# ML estimates for real and hypothetical materials (not first-principles results)

rhombohedral PdF3 (R-3c)
functional: ML-r²SCAN
compression modulus: 40.3 GPa

hexagonal Hf2CTe (P6_3/mmc)
functional: ML-GGA-PBEsol
compression modulus: 157 GPa